Predictions of a model fitted to DFT (not calculations).

* Th₄WO₁₀ [R-3m]: ML-r²SCAN+U m_h* 5 m_0
* K2Rh2NpS6 [C2/m]: ML-DFT-r2SCAN m_h* 9 m_0
* Sr₃NdRhO₆ [R-3c]: ML-DFT-r2SCAN m_h* 4 m_0
* Ag₂HfTeO₆ [P-31c]: ML-DFT-r2SCAN m_h* 3.0 m_0